Q: What does ML-r²SCAN give for Ni9Cr2Ti in I4/mmm?
A: The estimated VBM–CBM gap is 0.0 eV.